Estimated by a model fitted to DFT

wurtzite AlN [P63mc], Mn on Al's site next to interstitial Ni by ML-HSE (remark: shallow levels aren't counted) => charge-state transition level (2+/+) referenced to the VBM 0.87 eV